Estimates from a network trained on simulations for real and hypothetical materials (not first-principles results):

| formula | functional | remark | work of separation per unit area [J/m²] |
|---|---|---|---|
| AgCl(110) [Fm-3m] covered by YMg(100) [Pm-3m] | ML-r²SCAN+rVV10 | this method failed a lab check | 3.24 |
| Pnma GdGaO3(100) on P63/mmc Ti(0001) | ML-r²SCAN+rVV10 | this method failed a lab check | 3.73 |
| InGaP2(112) [P-4m2] [zincblende (110)] covered by Pd20Te7(01-12) [R-3] | ML-r²SCAN+rVV10 | this method failed a lab check | 1.63 |
| NiSi(001) [Pnma] covered by HfO2(101) [P4_2/nmc] | ML-r²SCAN+rVV10 | this method failed a lab check | 1.70 |
| Pnma Ca2SiO4(010) on P42/mnm IrO2(110) | ML-r²SCAN+rVV10 | this method failed a lab check | 1.64 |
| Cmcm NiB(010) on R-3m Sr2NI(0001) | ML-r²SCAN+rVV10 | this method failed a lab check | 0.32 |
| AlInP2(112) [P-4m2] [zincblende (110)] covered by OsP2(010) [Pnnm] | ML-r²SCAN+rVV10 | this method failed a lab check | 1.64 |
| GeSe(001) [Pnma] covered by ZnO(0001)A [P6_3mc] | ML-r²SCAN+rVV10 | this method failed a lab check | 1.19 |
| MoTe2(0001) [P6_3/mmc] covered by AgCl(111) [Fm-3m] | ML-r²SCAN+rVV10 | this method failed a lab check | 0.53 |
| LaAlO3(01-12) [R-3c] covered by MgSc2S4(110) [Fd-3m] | ML-r²SCAN+rVV10 | this method failed a lab check | 1.73 |
| Au(110) [Fm-3m] covered by Zr3Te(110) [I-4] | ML-r²SCAN+rVV10 | this method failed a lab check | 4.19 |
| P63/mmc Ti(10-11) on Immm Li2PdO2(011) | ML-r²SCAN+rVV10 | this method failed a lab check | 4.99 |
| Zn2SnO4(010) [Imma] [spinel (110)] covered by ScNiSb(110) [F-43m] | ML-r²SCAN+rVV10 | this method failed a lab check | 2.67 |
| SnO2(100) [P4_2/mnm] covered by ScNbO4(110) [P2/c] | ML-r²SCAN+rVV10 | this method failed a lab check | 1.43 |
| P2/c MgWO4(010) on I41/amd ScPO4(100) | ML-r²SCAN+rVV10 | this method failed a lab check | 0.80 |
| Li2PdO2(001) [Immm] covered by CdS(110) [F-43m] | ML-r²SCAN+rVV10 | this method failed a lab check | 0.48 |